Compound  Space group  Functional  Remark  Result
non-crystalline Ga₁₂As₁₃S₇₅  -  ML-r2SCAN+rVV10  a learned potential made the glass  mean bond length 2.219 Å
TaMnAl6  P4/mmm  ML-r2SCAN meta-GGA  -  elastic constant (C66) 129.5 GPa